Estimates for ideal, clean interfaces

ML-estimated r2SCAN+rVV10 run on Cu(111) on YTaO4(−111) (M′-fergusonite structure) (remark: this method failed a lab check: a work of adhesion's change between two substrates) finished: work of separation = 0.74 J/m²
ML-estimated r2SCAN+rVV10 run on SnO(001)/NaBr(100) junction finished: work of separation = 0.2 J/m²
ML-estimated r2SCAN+rVV10 run on PdSe2(001)/PbS(100) junction finished: work of separation = 0.45 J/m²
ML-estimated r2SCAN+rVV10 run on Ag3Sn(001)/tetragonal YSi2(101) junction finished: work of separation = 1.76 J/m²
ML-estimated r2SCAN+rVV10 run on Im-3m Li(110) on Pm-3m Pd3Sn(110) finished: work of separation = 2.74 J/m²
ML-estimated r2SCAN+rVV10 run on LaMg(110)/Zr3Te(110) junction finished: work of separation = 2.37 J/m²
ML-estimated r2SCAN+rVV10 run on TiSi(001)/TmTl(100) junction finished: work of separation = 2.71 J/m²
ML-estimated r2SCAN+rVV10 run on MoP(0001)/Ta(110) junction finished: work of separation = 5.49 J/m²
ML-estimated r2SCAN+rVV10 run on Pm-3m HoRh(110) on Pbcn AlTaO4(010) (remark: this method failed a lab check: work of separation) finished: work of separation = 1.99 J/m²
ML-estimated r2SCAN+rVV10 run on TaN(11-20) [P-6m2]/TaNi3(100) junction finished: work of separation = 4.68 J/m²
ML-estimated r2SCAN+rVV10 run on TiRu(110)/Cu(111) junction finished: work of separation = 3.8 J/m²
ML-estimated r2SCAN+rVV10 run on Ti(0001) on top of N-terminated antiperovskite-structured Ti3AlN(111) (remark: this method has passed no lab check, and failed one on pairs that react) finished: work of separation = 4.52 J/m²
ML-estimated r2SCAN+rVV10 run on Ta4N5(001)/Tl2PtCl6(100) junction (remark: this method failed a lab check: work of separation) finished: work of separation = 0.82 J/m²
ML-estimated r2SCAN+rVV10 run on I41/amd Mo2N(001) on I-4 Ni3P(110) finished: work of separation = 3.34 J/m²
ML-estimated r2SCAN+rVV10 run on ZnTe(100)/RbF(100) junction finished: work of separation = 0.37 J/m²
ML-estimated r2SCAN+rVV10 run on Nb(100)/Ba3SnO(100) junction finished: work of separation = 1.82 J/m²
ML-estimated r2SCAN+rVV10 run on TiSi(210)/fcc Co(111) junction finished: work of separation = 3.87 J/m²
ML-estimated r2SCAN+rVV10 run on TaGe2(10-11)/Nb6C5(021) junction finished: work of separation = 2.99 J/m²
ML-estimated r2SCAN+rVV10 run on HoRh(100)/La2BiO2(103) junction finished: work of separation = 2.25 J/m²
ML-estimated r2SCAN+rVV10 run on Ta3B2(110)/TaMoN(001) junction finished: work of separation = 3.26 J/m²
ML-estimated r2SCAN+rVV10 run on CoPt(100)/Ta2N(10-10) junction finished: work of separation = 4.48 J/m²
ML-estimated r2SCAN+rVV10 run on CoSn2(101)/Ta3B2(100) junction finished: work of separation = 3.07 J/m²
ML-estimated r2SCAN+rVV10 run on P63/mmc MoTe2(0001) on Cmce LaOS(201) finished: work of separation = 0.34 J/m²
ML-estimated r2SCAN+rVV10 run on Ti3InN(100)/Ge(111) junction (remark: this method failed a lab check: work of separation) finished: work of separation = 2.32 J/m²
ML-estimated r2SCAN+rVV10 run on P-3m1 Sc2C(01-11) on Pm-3m SrTiO3(110) (remark: this method failed a lab check: work of separation) finished: work of separation = 2.07 J/m²
ML-estimated r2SCAN+rVV10 run on F-43m SiC(110) on Fm-3m NaI(110) finished: work of separation = 0.7 J/m²
ML-estimated r2SCAN+rVV10 run on Ba(110) on top of rutile-structured IrO2(101) (remark: this method has passed no lab check, and failed one on pairs that react) finished: work of separation = 3.14 J/m²
ML-estimated r2SCAN+rVV10 run on Nb3Ge(100)/NbB(010) junction finished: work of separation = 4.69 J/m²
ML-estimated r2SCAN+rVV10 run on ScGe(111)/Ho2O2Se(0001) junction (remark: this method failed a lab check: work of separation) finished: work of separation = 1.25 J/m²
ML-estimated r2SCAN+rVV10 run on Fm-3m Cu(111) on Pm-3m NbRh3(111) finished: work of separation = 3.97 J/m²
ML-estimated r2SCAN+rVV10 run on Im-3m Cr(110) on Fm-3m TiC(100) finished: work of separation = 3.55 J/m²
ML-estimated r2SCAN+rVV10 run on I4/mmm MoSi2(110) on I41/amd WB(001) finished: work of separation = 4.09 J/m²